* Al2O2BrCl [No. 51]: ML-r²SCAN+rVV10 Young's modulus E 86 GPa